Estimates from a network trained on simulations for real and hypothetical materials:

At the ML-r2SCAN+U level, Mn4SiO10 (I4/m, No. 87) shows a hole mass of 4.2 m_e.
At the ML-r2SCAN+rVV10 level, Rb2HgZn2O4 (C2/m, No. 12) shows a hole mass of 2.38 m_e.
According to ML-r2SCAN, CsYBe2F8 (R32, No. 155) has a hole mass of 22.1 m_e.
At the ML-r2SCAN level, Mg3OF4 (C2) shows a hole mass of 7.8 m_e.
At the ML-r2SCAN+rVV10 level, Ru2Si2O9 (P1, No. 1) shows a hole mass of 5.2 m_e.
At the ML-r2SCAN level, Be4Se3S (Pm-3m, No. 221) shows a hole mass of 0.46 m_e.
At the ML-r2SCAN+rVV10 level, Y4Mo4O11 (Pbam, No. 55) shows a hole mass of 5.0 m_e.
At the ML-r2SCAN level, YRe2H5Se2S6 (P4/mmm, No. 123) shows a hole mass of 2.20 m_e.